# Predictions of a model fitted to DFT for materials that may not exist

We ran ML-r2SCAN+rVV10 on O2 Pr1 Rb1 [R$\bar{3}$m] (absolute temperature 300 K) and found that its thermal diffusivity α (lattice only) is 2.9 mm²/s. We ran ML-r2SCAN on ordered Zr$_{0.5}$Ti$_{0.5}$Mn$_2$ [C2/m] and found that its ε$_2$^inter(0.5 eV) is 53. When As4 Cu3 La2 Rh1 [Cm] is calculated with ML-r2SCAN, the d ln M/d ln V is 3.0. When C5 Ca4 Fe1 Ru2 [C2/m] is calculated with ML-r2SCAN, the ρλ product along the least favorable axis is 117 ×10⁻¹⁶ Ω m².